Surrogate-model predictions

compound & symmetry & theory & average electron effective mass [mₑ] \\
\hline
BiTaO4 & Pbcn & ML-r²SCAN+rVV10 & 1.05 \\